{"compound": "X2 oxyorthosilicate-type Y₂SiO₅(1̄11)–NiAl(110) interface", "method": "ML-r2SCAN+rVV10", "remark": "this method failed a lab check", "ideal work of separation [J/m^2]": 1.15}
{"compound": "SmRh(111)/K₂Se(111) contact", "method": "ML-r2SCAN+rVV10 with HSE06 band edges", "remark": "this method failed a lab check; 4f levels left out", "Schottky barrier to the conduction band [eV]": 0.11}